Estimated by a model fitted to DFT

{"formula": "monoclinic Ga2O3", "case": "first-neighbour pair formed by the Na interstitial and O at an interstitial site", "xc": "ML-predicted HSE06", "remark": "shallow levels aren't counted", "position of the +2/+1 level above the VBM [eV]": 0.99}
{"formula": "monoclinic ZrO2", "case": "nearest-neighbour configuration of an extra Fe atom between lattice sites and substitutional Mg on the Zr site", "xc": "ML-HSE06", "binding energy of the complex formed via Mg_Zr(0) + Fe_i(+3) → Mg_Zr–Fe_i(+3) [eV]": 0.79}
{"formula": "hexagonal La2O3", "case": "vacancy on the La sublattice and substitutional Zn on the La site side by side", "xc": "ML-HSE06", "remark": "shallow levels aren't counted", "E(0/-1) − E_VBM [eV]": 1.11}
{"formula": "Si2N2O", "sg": "Cmc21", "case": "Ga_N-N_O complex", "xc": "ML-predicted HSE06", "binding energy when E_F lies at the conduction band's bottom [eV]": -0.97}
{"formula": "ceria (CeO2)", "sg": "Fm-3m", "case": "As-on-Ce substitution paired with substitutional Si on the Ce site at nearest-neighbour distance", "xc": "ML-estimated HSE06", "binding energy (positive if they attract) (between neutral defects) [eV]": 0.52}
{"formula": "ZnS", "sg": "F-43m", "case": "Ru migration by the interstitial mechanism, zinc-blende, charge +2", "xc": "ML-predicted r2SCAN", "migration energy [eV]": 1.23}
{"formula": "cubic Y2O3", "case": "C-on-O substitution immediately neighbouring Zn occupying one Y site", "xc": "ML-estimated HSE06", "energy lowering upon pairing, C_O(+2) + Zn_Y(-1) → C_O–Zn_Y(+1) [eV]": 2.64}
{"formula": "baddeleyite-type HfO2", "case": "Si_O-Ni_i complex", "xc": "ML-predicted HSE06", "binding energy (attraction positive) for Si_O(0) + Ni_i(+1) → Si_O–Ni_i(+1) [eV]": 1.37}
{"formula": "4H-SiC", "case": "nearest-neighbour configuration of Sb substituting for Si and the Se-on-C substitution", "xc": "ML-HSE06", "remark": "shallow levels aren't counted", "thermodynamic charge transition level (+2/+1) from the valence band [eV]": 1.74}
{"formula": "α-quartz SiO2", "case": "As_O-Zn_Si complex", "xc": "ML-predicted HSE06", "binding energy (positive if they attract) (As_O(+2) + Zn_Si(+1) → As_O–Zn_Si(+3)) [eV]": 7}
{"formula": "hexagonal BN", "case": "Ge on B's site next to Hf on B's site", "xc": "surrogate HSE06", "charge-conserving binding energy for Ge_B(-1) + Hf_B(+1) → Ge_B–Hf_B(0) [eV]": 1.68}
{"formula": "Si", "sg": "Fd-3m", "case": "Zr atom at an interstitial site in charge state +2, diamond-cubic", "xc": "surrogate r2SCAN", "energy barrier for diffusion (excluding formation) [eV]": 1.86}
{"formula": "α-Al2O3", "case": "complex of a lithium atom occupying an aluminum site and tungsten replacing an aluminum atom", "xc": "ML-HSE06", "fixed-charge binding energy (q = -3) [eV]": -0.71}
{"formula": "InP", "case": "vacancy-mediated C_P (V_P partner) [0], zinc-blende", "xc": "ML-estimated HSE06", "activation energy for migration [eV]": 2.3}
{"formula": "wurtzite AlN", "sg": "P63mc", "case": "complex of a Hf_Al substitution and a Be atom at an interstitial site", "xc": "estimated HSE06", "binding energy (positive if they attract) (Hf_Al(0) + Be_i(0) → Hf_Al–Be_i(0)) [eV]": 1.04}
{"formula": "zinc-blende ZnSe", "case": "Mn_int carrying total charge +3", "xc": "ML-estimated r2SCAN", "energy barrier for diffusion (excluding formation) [eV]": 0.79}